Surrogate-model predictions

compound  symmetry  case  method  remark  result
wurtzite AlN  P63mc  nearest-neighbor pair of Ge in place of one Al atom and Fe in place of one Al atom  estimated HSE06  shallow levels aren't counted  0/-2 level below the conduction band minimum 0.49 eV
rutile (TiO2)  -  Nb in place of one Ti atom next to a Ni interstitial  ML-predicted HSE06  shallow levels aren't counted  charge transition level (+2/+1) below the conduction band minimum 0.7 eV
wurtzite ZnO  -  Si on the Zn sublattice directly beside Hf substituting for Zn  ML-predicted HSE06  shallow levels aren't counted  transition level below conduction band (+4/+3) 0.39 eV
MgO  Fm-3m  nearest-neighbor pair of interstitial C and Ga at a Mg site  estimated HSE06  shallow levels aren't counted  charge transition level (+2/+1) below the conduction band minimum 3.77 eV
monoclinic ZrO2  -  O_Zr substitutional defect next to substitutional Al on the Zr site  ML-predicted HSE06  shallow levels aren't counted  transition level below conduction band (-1/-2) 1.77 eV
cubic GaAs  -  Li on Ga's site next to a vacancy of Ga  ML-HSE06  shallow levels aren't counted  transition level below conduction band (-3/-4) 0.26 eV
CuAu-I ordered InGaAs2  -  Nb replacing a Ga atom next to a P_In substitution, an ordered alloy  ML-HSE06  shallow levels aren't counted  depth of the +2/+1 level below the CBM 0.19 eV
α-quartz SiO2  P3221  one B atom in place of a host Si atom and the Be interstitial on neighbouring sites  ML-HSE06  shallow levels aren't counted  transition level below conduction band (+1/-1) 1.31 eV
zinc-blende GaP  -  Si_P-Ti_Ga pair  ML-HSE06  shallow levels aren't counted  0/-1 transition level relative to the CBM (downward) 0.65 eV
monoclinic HfO2  -  P atom occupying an O site next to a Sc atom occupying a Hf site  estimated HSE06  shallow levels aren't counted  transition level below conduction band (0/-2) 2.86 eV
α-Al2O3  -  Sc_Al substitution next to Sn substituting for Al  ML-predicted HSE06  shallow levels aren't counted  transition level below conduction band (-2/-3) 0.23 eV
2H-MoS2  P63/mmc  1NN complex of Na on the Mo sublattice with Ni occupying one Mo site  ML-estimated HSE06  shallow levels aren't counted  CBM-referenced depth of ε(0/-1) 1.39 eV
diamond  -  one Cr atom in an interstitial position with one Co atom in an interstitial position as its nearest neighbour  ML-predicted HSE06  shallow levels aren't counted  transition level below conduction band (+3/+2) 4.91 eV
4H-SiC  -  interstitial Li paired with the Cu interstitial at nearest-neighbour distance  ML-predicted HSE06  shallow levels aren't counted  depth of the +2/0 level below the CBM 1.11 eV
bixbyite Y2O3  -  Cu_Y-Cl_i complex  estimated HSE06  shallow levels aren't counted  CBM-referenced depth of ε(-1/-2) 2.51 eV
α-quartz GeO2  P3121  1NN complex of W substituting for Ge with the C_Ge substitutional defect  ML-HSE06  shallow levels aren't counted  +1/0 thermodynamic level below the CBM 1.99 eV